Surrogate-model predictions

Within ML-estimated HSE06, the nearest-neighbour configuration of an interstitial Cu atom and interstitial Cl in germanium (remark: shallow levels aren't counted) is found to have a +2/+1 ionization level above the VBM of 0.35 eV. The N_C-Te_Si pair in 4H-SiC was studied in ML-HSE06 (remark: shallow levels aren't counted), where its +3/+2 charge-state transition energy above the VBM equals 0.92 eV. Within ML-estimated HSE06, F on the O sublattice with one O atom in an interstitial position as its nearest neighbour in monoclinic ZrO2 is found to have an energy lowering upon pairing, F_O(+1) + O_i(+1) → F_O–O_i(+2) of -0.15 eV. Within ML-predicted HSE06, the Y-on-B substitution next to the Co interstitial in h-BN [P63/mmc] is found to have a binding energy of the neutral pair of 1.67 eV. B on Ti's site next to I on O's site in rutile TiO2 was studied in ML-estimated HSE06, where its equilibrium binding energy at mid-gap equals 1.12 eV. The Li_Al-Cl_i pair in wurtzite AlN was studied in ML-estimated HSE06, where its pair binding energy at total charge -2 equals 1.06 eV. Within ML-HSE06, the Ni_i-O_i complex in Si-I is found to have a pair binding energy (Ni_i(0) + O_i(0) → Ni_i–O_i(0)) of 0.36 eV. A Cd_Hf substitution next to tungsten substituting for hafnium in HfO2 [Pca21] was studied in ML-predicted HSE06, where its complex binding energy with E_F at the host's own trapped hole's level equals 0.09 eV.